| formula | functional | remark | work per unit area to separate the interface into two free surfaces [J/m2] |
|---|---|---|---|
| P-43m Cu3TaS4(110) on P-4m2 Si3Ge(110) [diamond structure (100)] | ML-r2SCAN+rVV10 | this method failed a lab check | 1.16 |
| Fm-3m SnTe(111) on P42/mnm SnO2(110), fit 3 | ML-r2SCAN+rVV10 | this method failed a lab check | 0.84 |
| Fm-3m ScSb(100) on P-3m1 Pr2O2S(01-11) | ML-r2SCAN+rVV10 | this method failed a lab check | 0.88 |
| P63/mmc WSe2(0001) covered by Pnma PtGe(011) | ML-r2SCAN+rVV10 | this method failed a lab check | 0.40 |
| P63mc AlN(10-10) covered by R-3 CaSnO3(10-14) | ML-r2SCAN+rVV10 | this method failed a lab check | 2.46 |
| Pnma GeS(100) covered by P63/mmc Ti3Al(10-10) | ML-r2SCAN+rVV10 | this method failed a lab check | 2.60 |
| Im-3m V(110) covered by F-43m ZnSe(110), fit 2 | ML-r2SCAN+rVV10 | this method failed a lab check | 2.54 |
| F-43m BN(100) covered by F-43m TbNiSb(100), fit 2 | ML-r2SCAN+rVV10 | this method failed a lab check | 2.53 |